Machine-learning estimates for possibly hypothetical materials (not simulated directly)

According to ML-r2SCAN meta-GGA, Sc3Cu3Zn8 (Im-3) has a compression modulus of 100 GPa.
At the ML-r²SCAN+rVV10 level, tetragonal dinickel boride (110)/Pd5S4(001) (P21/c) (remark: this method failed a lab check) shows a work of separation of 2.99 J m⁻².
At the ML-r2SCAN meta-GGA level, a neutral vacancy on the plutonium sublattice (V_Pu) in plutonium platinum zinc germanide Pu3Pt2Zn2Ge4 (Immm) (at the Pu-rich extreme) shows a formation enthalpy of 3.21 eV.
At the ML-r²SCAN+rVV10 level, Ba3Sb2Te7 (C2/c) shows a hole effective mass of 1.43 mₑ.
At the ML-r2SCAN meta-GGA level, La3PdSc5S14 (P321) (at 300 K) shows a lattice thermal conductivity κ_l in the absence of isotopic disorder of 1.19 W m⁻¹ K⁻¹.
According to ML-r²SCAN on a learned potential's paths, indium vacancy migration in Ca-Y-In compound CaY2In3 (P4/mmm) (path: the easiest) has a diffusion barrier of 0.82 eV.
At the ML-r²SCAN+rVV10 level, a dilute Cu solute in Te (C2/m) shows a ΔH_sol (elemental solute reference) of 0.29 eV.
At the ML-r2SCAN meta-GGA level, the lanthanum nickel silicide La12Ni6Si (Im-3) shows a compression modulus of 40.6 GPa.